# Learned estimates of DFT results (not simulated directly)

ML-r²SCAN+U predicts that Np2O2Cl4F in C2/m (T/K = 300) has an off-diagonal contribution to lattice thermal conductivity in percent of 7.2. ML-HSE06+D3 predicts that KPSe2S in Immm has a mass per unit volume of 3.23 g/cm³. ML-r2SCAN predicts that Co3Ni4Cu4 in Immm has a spin polarisation at the Fermi level of -58 %. ML-r2SCAN gives LaRh2Bi3 intermetallic in Pmc21 an imaginary part of the interband dielectric function at 1.5 eV of 24.1.